Q: What does ML-r²SCAN+rVV10 shifted to the HSE06 gap give for YInGa2P2Se3S8 (P-42m)?
A: The birefringence at long wavelengths is 0.045.

Task: estimate the ML-r²SCAN+rVV10 shifted to the HSE06 gap result for Cs₂KPoO₂ (P4₂/mnm, #136).
Answer: birefringence at long wavelengths 0.123

Task: estimate the ML-r²SCAN shifted to the HSE06 gap result for Ga₂ScN₃ (Imm2, #44).
Answer: birefringence at long wavelengths 0.035

Q: What does ML-r²SCAN shifted to the HSE06 gap + spin-orbit coupling give for NaCsBeBr₄ (P2₁/m, #11)?
A: The birefringence at long wavelengths is 0.0108.

Task: estimate the ML-r²SCAN+U shifted to the HSE06 gap result for V₂Sb(AsO₄)₃ (C2/c, #15).
Answer: birefringence at long wavelengths 0.121

Q: What does ML-r²SCAN shifted to the HSE06 gap give for Bi₂(SO₄)₃ (R3̄c, #167)?
A: The birefringence at long wavelengths is 0.0060.

Q: What does ML-r²SCAN shifted to the HSE06 gap give for Ba₃SeS₂ (Immm, #71)?
A: The birefringence at long wavelengths is 0.0013.

Q: What does ML-r²SCAN+U+rVV10 shifted to the HSE06 gap give for ZrRuH₆ (C2/m, #12)?
A: The birefringence at long wavelengths is 0.262.

Task: estimate the ML-r²SCAN+rVV10 shifted to the HSE06 gap result for Ba2CaAs2 (Ibam).
Answer: birefringence at long wavelengths 0.113

Task: estimate the ML-r²SCAN+rVV10 shifted to the HSE06 gap result for GeP₂Se₄ (R3m, #160).
Answer: birefringence at long wavelengths 0.56

Q: What does ML-r²SCAN+U+rVV10 shifted to the HSE06 gap give for Cs2K2LaFe3I16 (P-3)?
A: The birefringence at long wavelengths is 0.0132.

Q: What does ML-r²SCAN+rVV10 shifted to the HSE06 gap give for Hf₆H₈CdN₁₀S₂ (P2₁/c, #14)?
A: The birefringence at long wavelengths is 0.084.